ML estimates for possibly hypothetical materials (not first-principles results).

Rb2SnS3 in C2/m, no. 12 by ML-HSE06 → electronic dielectric constant 3.46